Machine-learned estimates follow: all values approximate what the named method would give, and none is a calculation or measurement. Some random noise has been added.

Our ML-predicted r²SCAN estimate of the interfacial segregation energy (energy at the preferred interface site, taking the semiconductor interior as zero) for the N_i defect at the interface that Si(111) forms with Hf5Si3 (remark: an idealized interface) is -2.6 eV.
According to ML-predicted r²SCAN, the segregation energy per dopant atom for interstitial Hf at the Si(001) face beneath a layer of AuSn (remark: an idealized interface) equals -2.6 eV.
The ML-predicted r²SCAN result for the segregation energy per atom (most stable interface position minus a position inside the semiconductor) of the BaSi6/Si(001) interface with one W atom in an interstitial position (remark: an idealized interface) is -1.4 eV.
For the best-site segregation energy for Al at a site normally held by Si at the interface of Si(001) with an overlayer of Ti3Cu4 (remark: an idealized interface), the ML-predicted r²SCAN value is -1.33 eV.
For the segregation energy (final minus initial energy as the dopant leaves the semiconductor interior for the best interface site) for the ErAs/Si(001) interface with the B_i defect (remark: an idealized interface), the ML-predicted r²SCAN value is -3.10 eV.
The ML-predicted r²SCAN prediction for the minimum segregation energy (interface minus semiconductor interior, at the most favourable site) of Rh2Si on Si(111) with an extra Ti atom between lattice sites at the interface (remark: an idealized interface) is -3.0 eV.
The predicted best-site segregation energy (interface minus semiconductor interior) for As substituting for Si at the interface of Si(001) with an overlayer of Be5Au (remark: an idealized interface), using ML-predicted r²SCAN, is -0.5 eV.
We consider an interface between CaGe and Si(001) containing the Sc_i defect (remark: an idealized interface), for which the ML-predicted r²SCAN segregation energy (final minus initial energy as the dopant leaves the semiconductor interior for the best interface site) is -1.3 eV.
